Neural-network predictions for known or invented materials

an ML model of a dielectric-dependent hybrid + SOC predicts that the KSb0.75Ta0.25O3/Pb0.5Ca0.5SnO3 heterojunction on a (001) NaNbO3 substrate (remark: this method failed a lab check) has a band offset CBM(Ca0.5Pb0.5SnO3) − CBM(KTa0.25Sb0.75O3) of 1.4 eV.